Estimates, from a fitted model

Each compound, then its ML-estimated linear thermal expansion coefficient [10⁻⁶ K⁻¹]
Cs₂F, 42.8
Sb₂MoSe₃S₁₂, 19.5
NiP3O6, 13.0
Be₁₃Pt, 10.5
Mg₀.₁Sc₀.₉, 11.5
Ce0.3Ti0.7P2O7, 5.8
Cl₀.₂Sb₀.₈, 20.0
RhC2, 5.8